SmTi₂Si₂ (#139), (103) face
functional: ML-r2SCAN meta-GGA
energy of hydrogen adsorption with the regularized-restored SCAN (r²SCAN) functional: -0.86 eV

gallium-sulfur glass (15 at.% Ga and 85 at.% S)
functional: ML-r2SCAN+rVV10
remark: a learned potential made the glass
Young's modulus E: 15.0 GPa

LaMnSi2 (Cmcm), (170) surface
functional: ML-r2SCAN+rVV10
E_vac − E_F: 3.49 eV

NdMoO₄Br (#12), (313̄) face
functional: ML-RPBE
RPBE adsorption energy of H: 0.21 eV

Rh₃IrTe₄ (#164), (101̄2) face
functional: ML-r2SCAN meta-GGA
surface energy γ: 0.53 J m-2

CsKAl8Ni10 (P21/c)
functional: ML-r2SCAN meta-GGA
Drude plasma frequency: 3.29 eV

AgSbCl₆ (#12), (101̄) face
functional: ML-r2SCAN+rVV10
surface energy γ: 0.15 J m-2

Si₂₃.₁Al₁₀.₂Hf₁.₈O₆₅ glass
functional: ML-r2SCAN+rVV10
remark: a learned potential made the glass
volumetric mass density: 2.69 g/cc

Mn5NiBi2P6O26 (C2/c)
functional: ML-HSE06 hybrid DFT
predicted band gap: 1.55 eV

amorphous Zn64Mo22Ga14 oxide
functional: ML-r2SCAN meta-GGA
remark: a learned potential made the glass
DC dielectric constant: 13.7

SrRhCu₃ (#63)
functional: ML-r2SCAN meta-GGA
E_f: -0.07 eV/atom

Ba₂MgO₃ (#15), Va_O center
functional: ML-r2SCAN with HSE06 band edges
remark: further charges may be stable
(+/0) defect level above the top of the valence band: 3.42 eV

interface between Ni₅Ga₃ and CdTe(110)
functional: ML-r2SCAN with HSE06 band edges
remark: this method failed a lab check
n-SBH: 0.11 eV

BiNb₁₈As₁₀Te₃₁ (#156)
functional: ML-r2SCAN+rVV10
B_0: 58 GPa

KSr₃Ti₂Mg₂O₁₂ (#115)
functional: ML-r2SCAN, from the Fermi surface
mean plasma frequency: 1.65 eV

amorphous SiO₂/HfO₂ stack with an oxide layer whose cations are 50% calcium and 50% technetium
functional: ML-r2SCAN meta-GGA
remark: a learned potential made the glass; this method failed a lab check; the HfO2 is largely crystalline
threshold voltage shift: -0.570 V

interface between ScIn₃ and GaN(0001)
functional: ML-r2SCAN with HSE06 band edges
remark: this method failed a lab check
n-SBH: 0.84 eV

Sc₅Mn₅As₆ (#2)
functional: ML-revTPSS
E_f: -0.83 eV/atom

junction between GaSb and AlGaAs (Al fraction 0.75), strained to In₀.₃₇₅Al₀.₆₂₅As (001)
functional: ML-HSE06+SOC
remark: this method failed a lab check
conduction band lineup (Al₀.₇₅Ga₀.₂₅As measured from GaSb): -0.16 eV

RhMg₂ (#164), (101̄0) face
functional: ML-r2SCAN meta-GGA
E_vac − E_F: 3.40 eV

film of orthorhombic PtSi(100) on rhombohedral InSe(0001)
functional: ML-r2SCAN+rVV10 with HSE06 band edges
remark: this method failed a lab check
n-SBH: 0.02 eV

C₄H₅CuO₂ (#15), (401̄) face, from the bulk band edges
functional: ML-r2SCAN+rVV10
VBM depth below vacuum: 4.78 eV

LiTlZnO3 (C2221)
functional: ML-r2SCAN meta-GGA
isotopically pure average lattice thermal conductivity at 300 K (r2SCAN, BTE): 6.4 W/m·K

amorphous P₀.₅Sc₀.₅O₁.₇₁N₀.₁₉/Si interface
functional: ML-r2SCAN with hybrid band edges
remark: a learned potential made the glass; this method failed a lab check
ΔE_c (P₀.₅Sc₀.₅O₁.₇₁N₀.₁₉ relative to Si): 2.49 eV